ML-r²SCAN+rVV10 with HSE06 band edges predicts that HfO2(100) [P42/nmc] covered by Ru5Si3(110) [Pbam] (remark: this method failed a lab check) has a ΦBn of 2.5 eV.
ML-DFT-r2SCAN predicts that 56TeO2–44ZrO2 glass (mol%) (remark: a learned potential made the glass) has a low-frequency dielectric constant of 18.
ML-r²SCAN with HSE06 band edges predicts that ScGa/AlGaAs2(001) (remark: this method failed a lab check) has a ΦBn of 0.6 eV.
ML-DFT-r2SCAN predicts that the (110) surface of RuAl (space group Pm-3m) has a work function φ of 4.8 eV.